## GaSrBa in #12
ML-DFT-r2SCAN results
solar energy absorption of an opaque layer: 43.0 %